PLiReO6 (C2) was studied in ML-r²SCAN, where its G-modulus equals 52 GPa.
orthorhombic Mg₅In₅Fe₈Sb₂ (Pmmm, #47) was studied in ML-r²SCAN, where its G-modulus equals 39 GPa.